Machine-learning estimates, not calculations

tantalum nitride (10-11) (P-6m2)/LuMg(100) by ML-estimated r2SCAN+rVV10 -> work of separation per unit area 3.5 J/m2
niobium diantimonide (001)/LiPd(0001) by ML-estimated r2SCAN+rVV10 -> work of separation per unit area 2.9 J/m2
R-3m RbDyO2(0001) on P4/nmm AgLaOS(001) by ML-estimated r2SCAN+rVV10 -> work of separation per unit area 0.7 J/m2
P63/mmc Tc(0001) on Fm-3m LaTe(100) by ML-estimated r2SCAN+rVV10 -> work of separation per unit area 2.1 J/m2
chromium aluminum carbide (0001)/Ti6O(0001) by ML-estimated r2SCAN+rVV10 -> work of separation per unit area 5.3 J/m2
Fm-3m SrTe(100) on Fm-3m PbS(100) by ML-estimated r2SCAN+rVV10 -> work of separation per unit area 0.4 J/m2
SrNbO3(010)/LaMg2(100) by ML-estimated r2SCAN+rVV10 -> work of separation per unit area 1.9 J/m2
Hf3Al3C5(0001)/platinum(111) by ML-estimated r2SCAN+rVV10 -> work of separation per unit area 5.1 J/m2
HfW2(111)/LaRh2(111) by ML-estimated r2SCAN+rVV10 -> work of separation per unit area 5.1 J/m2
molybdenum(110)/hafnium triselenide (001) by ML-estimated r2SCAN+rVV10 (remark: this method failed a lab check: work of separation) -> work of separation per unit area 2.1 J/m2
platinum diselenide (0001)/iridium trifluoride (0001) by ML-estimated r2SCAN+rVV10 (remark: this method failed a lab check: work of separation) -> work of separation per unit area 0.9 J/m2
Pnma Ni2Si(001) on P4/mbm Hf3Ge2(100) by ML-estimated r2SCAN+rVV10 -> work of separation per unit area 4.3 J/m2
I-4 Zr3Te(101) on I4/mmm In(101) by ML-estimated r2SCAN+rVV10 -> work of separation per unit area 2 J/m2
scandium trialuminide (111)/Ta2AlC(0001) by ML-estimated r2SCAN+rVV10 -> work of separation per unit area 4 J/m2
ScPd3(110)/iridium(100) by ML-estimated r2SCAN+rVV10 -> work of separation per unit area 4.4 J/m2
ceria(111)/TlErS2(0001) by ML-estimated r2SCAN+rVV10 -> work of separation per unit area 0.3 J/m2